Estimates, from a fitted model

ML-estimated thermal conductivity κ [W/(m K)]:
Y0.99Nd0.01VO4: 9
Ca2.958Mn0.0027Co0.0003Fe0.099Al1.94Si3O12: 7.2
Sc1.12Ir0.98Sb0.45Bi0.45: 5.1
Hg0.5Cd0.5Te: 1.3
La2Mo2O9: 2.2
TlCl0.94Br0.06: 0.46
GaOH: 4.7
MoO9Sr3Ti2: 3.9
BiLiSSe: 0.9
BiOSeZn [P4/nmm, no. 129]: 1.2
SrBaLu2Al2O8: 2.3
Cd0.99Al0.01Se: 5.8
Cl2NiO4: 3.1
FeMo6S8: 3.2
B5Nd3O12: 4.4
Cd4FeO20Sb5Sr2: 2.3
BiCoS: 3.3
Ca0.9Sr0.1Co1.9As2 [I4/mmm, no. 139]: 14
Ag4Se4Sn [Pbam, no. 55]: 0.22
Ca2.958Mn0.003Fe0.099Al1.94Si2.9Ge0.1O12 [Ia-3d, no. 230]: 6.9
Tl9Bi0.85Cr0.15Te6 [I4/mcm, no. 140]: 0.43
CoGa2: 35
RuSi2: 17
O0.98S0.02Zn: 25
Pb3S6Sb2 [Cmcm, no. 63]: 0.75
Ni0.31Co0.69O: 10
Sr(HO)2: 8
NaPrS2: 2.5
CsNa5Te3 [P42/mnm, no. 136]: 1.2
Tm3AgI9Cl: 0.43
Ag0.93Sn0.07: 100
C2MgS6Sr [R-3, no. 148]: 1.6